Output of a DFT surrogate for materials that may not exist:

ML-r2SCAN shifted to the HSE06 gap run on Li2Ni5Ge4O14 in P-1 finished: V-number = 39.7
ML-r2SCAN shifted to the HSE06 gap run on Ca2Al2SnO7 in P-421m finished: V-number = 48.6
ML-r2SCAN+rVV10 shifted to the HSE06 gap run on Be3Zn6Co2HgF18 in Cm finished: V-number = 37.9
ML-r2SCAN+rVV10 shifted to the HSE06 gap run on YAlSnO5 in Pbam finished: V-number = 49.8